Approximate values: calculated results with some random noise added.

Applied to P on Si's site next to S on O's site in α-quartz SiO2 (P3221), approximate HSE06 gives the E_CBM - E(+/2+) as 7.62 eV.
If approximate HSE06 is used for a F–H defect pair (F_i–H_i) in calcium fluoride (Fm-3m, #225), the resulting metastable E_CBM - E(2-/-) is about 3.4 eV.
When the CdS(110) [F-43m]/Ba3P2O8(01-15) [R-3m] interface is treated with approximate r²SCAN+rVV10 with HSE06 band edges, the VBO (CdS − Ba3P2O8) is 1.3 eV.
Within approximate HSE06, the metastable E_CBM - E(+/2+) for a F–H defect pair (F_O–H_i) in wurtzite beryllium oxide (P63mc, #186) comes to 4.71 eV.
For the minimum computed energy of the pair at 4.71 Å relative to the pair at its shortest separation (total charge +1) for a N–Si defect pair (N_Ge–Si_Ge) in diamond-cubic germanium (Fd-3m, #227), the approximate r2SCAN value is about 0.22 eV.
The table lists the approximate r2SCAN energy at the top of the highest solute-atom jump for Mg migration by the vacancy mechanism in Pt (Fm-3m, fcc, on Pt's site, paired with a vacancy of Pt) as about 0.8 eV.
In the case of a ScPd/β-Ga2O3(001) Schottky junction (remark: this method failed its lab check), the Ec − EF at the interface from approximate r²SCAN with HSE06 band edges is -0.03 eV.
As for As substituting for N at the In0.25Ga0.75N/GaN(0001) heterointerface (2.85×10¹⁴ cm⁻²), the partition energy in In0.25Ga0.75N relative to GaN with approximate r2SCAN comes out at about -0.35 eV.
System: a N–Zr defect pair (N_O–Zr_Al) in α-alumina; functional: approximate r2SCAN; minimum computed energy of the pair at 4.33 Å relative to the pair at its shortest separation (total charge 0): about 0.59 eV.
For a Zr–vacancy defect pair (Zr_Sc–Va_O) in cubic scandium oxide, the E_CBM - E(-/0) at the approximate HSE06 level of theory is 0.10 eV.
As for the TiO2(100) [P42/mnm]/ZnSb2O6(100) [P42/mnm] interface, the CBO (TiO2 − ZnSb2O6) with approximate r²SCAN+rVV10 with HSE06 band edges comes out at about 1.0 eV.
Evaluating the ideal work of separation (unrelaxed) for single-layer SnS2 on a TiSe2 electrode with approximate r²SCAN+rVV10 gives about 0.01 J/m².
In this work, the minimum computed energy of the pair at 5.68 Å relative to the pair at its shortest separation (total charge 0) for B on Ge's site next to Sb on Ge's site in diamond-cubic Ge (Fd-3m) at the approximate r2SCAN level is about 0.24 eV.
The table lists the approximate r²SCAN (VASP, relaxed) energy of segregation from the bulk for the sulfur impurity occupying silicon site 1 in plane 1, surrounded by 4 Si, at an amorphous Ti0.33Si0.67 contact on silicon (sample 3) as about -1.18 eV.
